Calculated results with some random noise added

compound, symmetry, system, method, remark, result
wurtzite GaN, -, Li substituting for Ga and the Fe-on-Ga substitution on neighbouring sites, approximate HSE06, -, neutral-state association energy 0.66 eV
α-quartz SiO2, -, P at a site normally held by Si immediately neighbouring substitutional C on the O site, approximate HSE06, C_O–P_Si(-1) is lower with its parts further apart, (0/-1) level measured from the valence band maximum 5.01 eV
monoclinic HfO2, -, strontium atom occupying a hafnium site paired with a Zr_Hf substitution, approximate HSE06, the host may rearrange around Sr_Hf–Zr_Hf(+2); the host may rearrange around Sr_Hf(+2), pair binding energy (Sr_Hf(+2) + Zr_Hf(0) → Sr_Hf–Zr_Hf(+2)) -0.47 eV
rhombohedral LaAlO3, -, "interstitial Cu atom, q = +2, unpaired electrons: 1", approximate r2SCAN, -, energy barrier for diffusion (excluding formation) (in all three dimensions) 2.33 eV
wurtzite AlN, P63mc, Sc on the Al site paired with a missing Al atom, approximate HSE06, Sc_Al–v_Al can rearrange into a lower defect; v_Al can rearrange into a lower defect, "complex binding energy, Sc_Al(0) + v_Al(-2) → Sc_Al–v_Al(-2) -0.19 eV"
α-Al2O3, -, yttrium in place of one aluminum atom beside carbon at an oxygen site, approximate HSE06, C_O–Y_Al(-2) has rearranged away from the named sites, binding energy for C_O(-2) + Y_Al(0) → C_O–Y_Al(-2) 0.99 eV
cubic GaAs, -, Si on Ga's site next to interstitial H, approximate HSE06, -, complex binding energy with E_F at the conduction band's bottom 0.86 eV
Ge, Fd-3m, "interstitial Na atom in the +1 charge state, diamond-cubic", approximate r2SCAN, -, migration energy (in all three dimensions) 1.05 eV
hexagonal La2O3, -, vacancy of O next to a vacancy of O, approximate HSE06, -, thermodynamic charge transition level (0/-1) from the valence band 5.37 eV
3C-SiC, -, P on Si's site next to a vacancy of Si, approximate HSE06, P_Si–v_Si can rearrange into a lower defect; v_Si can rearrange into a lower defect, "binding energy, neutral complex from neutral partners 1.04 eV"
bixbyite In2O3, -, complex of F substituting for O and a missing O atom, approximate HSE06, -, energy released by the reaction F_O(+1) + v_O(+1) → F_O–v_O(+2) -0.42 eV
bixbyite Y2O3, -, Sb_int [-1], approximate HSE06, -, energy barrier for diffusion (excluding formation) (in all three dimensions) 1.55 eV
diamond cubic Si, -, As on Si's site next to Te on Si's site, approximate HSE06, -, binding energy with pair and constituents neutral 0.91 eV
zinc-blende GaSb, F-43m, Si occupying one Sb site and Ga on the Sb sublattice on neighbouring sites, approximate HSE06, -, CBM-referenced depth of ε(-1/-2) -0.34 eV
zinc-blende GaP, -, O-on-P substitution directly beside Si occupying one Ga site, approximate HSE06, -, energy gain upon O_P(+1) + Si_Ga(+1) → O_P–Si_Ga(+2) 0.01 eV
YF3, Pnma, "interstitially diffusing Pt in the 0 charge state, orthorhombic", approximate r2SCAN, -, migration barrier (along [0 1 0]) 0.77 eV
beta-Ga2O3, C2/m, Al at a site normally held by Ga with substitutional C on the O site as its nearest neighbour, approximate HSE06, -, -1/-2 ionization level above the VBM 3.83 eV
zinc-blende AlAs, F-43m, aluminum vacancy beside beryllium substituting for aluminum, approximate HSE06, Be_Al–v_Al can rearrange into a lower defect, position of the -3/-4 level above the VBM 2 eV
cubic Sc2O3, -, complex of an O vacancy and a vacant Sc site, approximate HSE06, -, -2/-3 thermodynamic level (from VBM) 5.53 eV
tetragonal SrTiO3, -, interstitially diffusing Pt [+2], approximate HSE06, -, migration barrier (in all three dimensions) 3.55 eV
rhombohedral YOF, -, diffusing Sn interstitials carrying total charge 0, approximate r2SCAN, "The r2SCAN search in the smaller supercell gave a path whose top lies 0.5 eV above this path's highest saddle in that same cell; In r2SCAN another form that isn't compact lies up to 0.6 eV below the one that the barrier counts from; In r2SCAN the search met a form with two or more host atoms on other elements' sites, 2.4 eV under the path's top; The lowest form's or the saddle's largest moves, in the smaller cell and then in HSE06, add up to over 0.8 Å, so HSE06's value is less sure", long-range migration barrier (within the (0 0 1) plane) 0.31 eV
wurtzite BeO, P63mc, B on the Be sublattice with a vacancy left by a missing O atom as its nearest neighbour, approximate HSE06, B_Be–v_O(-3) can rearrange into a lower defect; B_Be–v_O can rearrange into a lower defect, pair binding energy at total charge -3 2.35 eV
cubic diamond (C), -, complex of Ge substituting for C and S on the C site, approximate HSE06, -, neutral complex dissociation energy -0.12 eV
TaN, -, "vacancy-assisted Re on Ta sites (with V_Ta), WC-type", approximate r2SCAN, -, migration enthalpy (within the (0 0 1) plane) 3.94 eV